Machine-learning estimates, not calculations

ML-predicted HSE06 run on 2H-AlN, boron substitutional on aluminum complexed with a selenium substitutional on nitrogen (B_Al–Se_N) finished: binding energy (positive if they attract) (Fermi level at the valence band's top) = 1.06 eV
ML-HSE06 run on ordered Hf0.5Zr0.5O2 (#7), zirconium vacancy complexed with an interstitial potassium atom (V_Zr–K_i), alloy with ordered site occupancy finished: binding energy (positive if they attract) (Fermi level at the conduction band's bottom) = 2.17 eV